Machine-learning estimates, not calculations

Q: What does ML-estimated r²SCAN+rVV10 give for Ti3InN (111) [Pm-3m] on a RuP2 (001) [Pnnm] substrate (remark: this method failed a lab check: work of separation)?
A: The work of separation per unit area is 4.12 J/m².

Q: What does ML-estimated r²SCAN+rVV10 give for Ba3SnO (110) [Pm-3m] on a NbGa3 (112) [I4/mmm] substrate?
A: The work of separation per unit area is 1.09 J/m².

Q: What does ML-estimated r²SCAN+rVV10 give for Y5Si3 (10-10) [P6_3/mcm] on a Cu (111) [Fm-3m] substrate?
A: The work of separation per unit area is 2.93 J/m².

Task: estimate the ML-estimated r²SCAN+rVV10 result for BiVO4 (001) [Pbcn] on a RbTbSe2 (10-14) [R-3m] substrate.
Answer: work of separation per unit area 0.61 J/m²